Predictions of a model fitted to DFT (not first-principles results).

ML-r2SCAN+rVV10 with HSE06 band edges run on Ru (0001)/1L PtS2 junction (remark: this method failed a lab check) finished: E_c − E_F at the interface = 1.3 eV
ML-r2SCAN+rVV10 run on amorphous Sb28Te40Se32 (remark: a learned potential made the glass) finished: ρ = 5.5 g/cc
an ML model of the study of a defect (r2SCAN, against HSE06's band edges) run on Lu3InO6 (space group R-3), interstitial Co (remark: further charges may be stable) finished: defect formation energy at mid-gap under the most favorable growth conditions = 2.2 eV
ML-HSE06 + spin-orbit coupling run on GaAsP (75% P)/AlGaP (75% Al), (001) orientation, at the in-plane lattice constant of GaAs (remark: this method failed a lab check) finished: valence band offset (GaAs0.25P0.75 relative to Al0.75Ga0.25P) = 0.5 eV
ML-r2SCAN+rVV10 run on Ni3TiS4 (space group P-43m), neutral S vacancy, S-rich finished: formation energy = 3.3 eV
ML-r2SCAN+rVV10 run on cubic ZnSe (100)/AgScTe2 (01-12) [R-3m] stack (remark: this method failed a lab check) finished: ideal work of separation (W_sep) = 0.8 J/m^2
ML-r2SCAN+rVV10 with HSE06 band edges run on monoclinic CaGa4O7 (20-1) deposited on orthorhombic Sb2Se3 (100) finished: valence band offset (CaGa4O7 relative to Sb2Se3) = -2.1 eV
ML-r²SCAN run on Ga2UZn2 (space group I4/mmm, no. 139) finished: K_0 = 91 GPa
ML-r²SCAN run on Al2Ca3O12Si3 (space group Ia-3d, no. 230) finished: average electron effective mass = 0.6 m0
ML-r²SCAN run on TaN on AlGaN2(0001) finished: areal energy density of the interface = -1.1 J/m^2
ML-HSE06 run on O2SnSr (space group P21/c, no. 14) (remark: without LO-TO splitting) finished: maximum zone-center phonon frequency (no LO-TO splitting) = 614 cm^-1
ML-r2SCAN with HSE06 band edges run on YB2 on O-terminated diamond(001) (remark: this method failed a lab check) finished: E_c − E_F at the interface = 3.7 eV
an ML model of the study of adsorption in HSE06+D4 (starting from r2SCAN's structures) run on (1 1 2)-oriented AuMnO4 surface (space group Cm, no. 8) finished: OH adsorption energy (HSE06+D4) = 1.3 eV
ML-r²SCAN run on AuHfSi2 (space group P3m1, no. 156) finished: plasma frequency = 4.1 eV
ML-r²SCAN run on (2 0 1)-oriented O2Ta2Zr surface (space group P4/mbm, no. 127) finished: electron work function = 3.6 eV
ML-r²SCAN run on (0 0 1)-oriented Nb6TaW surface (space group P4/mmm, no. 123) finished: electron work function = 3.7 eV
ML-r2SCAN+rVV10 run on Cd4SiTe6 (space group Cc, no. 9), neutral v_Te defect, Te-rich conditions finished: formation energy = 1.8 eV
ML-r2SCAN+rVV10 run on PdPt2S3 (space group P42/mmc, no. 131), calculated at 300 K finished: lattice thermal conductivity without isotope scattering = 46 W/mK
ML-r²SCAN run on SiO2 with a Be overlayer (remark: a learned potential made the glass) finished: rigid work of separation = 1.8 J/m^2
ML-r²SCAN run on C dissolved in Pd at 600 K finished: free energy of grain boundary segregation = -0.2 eV
ML-HSE06 run on Ca2O8Sb2Zn (space group C2/m, no. 12) finished: estimated band gap = 3.9 eV
ML-r2SCAN+rVV10 run on amorphous Fe50N25Mo25 at 2.698 g/cm³ (remark: a learned potential made the glass) finished: elastic modulus = 236 GPa
ML-r2SCAN+rVV10 run on (1 1 0)-oriented MnNbSe4 surface (space group P2/m, no. 10) finished: electron work function = 5.3 eV
ML-r²SCAN run on (1 1 0)-oriented GeLa2Te surface (space group P4/mmm, no. 123) finished: electron work function = 3.5 eV
ML-r2SCAN+D3 run on amorphous Ge46Si8As12Te7Se27 (remark: a learned potential made the glass) finished: energy of formation = 0.0 eV per atom
ML-r²SCAN run on Y3La5 (space group Pmm2) finished: G = 18 GPa
ML-r²SCAN run on As3Co4P4Sc4 (space group R-3m, no. 166) finished: estimated band gap = 0.0 eV
ML-HSE06 run on Zn3BiSb (space group P3m1) finished: estimated band gap = 0.0 eV
ML-DD-RSH-CAM run on Al2C3N6 (space group R-3c, no. 167), Si_Al defect (remark: further charges may be stable) finished: (0/-) defect level above the top of the valence band = 4.5 eV
ML-r²SCAN run on amorphous Fe86Y8P6 (remark: a learned potential made the glass; the modulus is about 15% above a fully relaxed glass's) finished: elastic modulus = 121 GPa
ML-r2SCAN with HSE06's shift run on amorphous Sb51Te21S28 (remark: a learned potential made the glass; this method failed a lab check) finished: estimated Tauc band gap = 0.7 eV
ML-r2SCAN+rVV10 run on AuSb2Sm (space group P4/nmm, no. 129) finished: ΔE_f = -0.8 eV per atom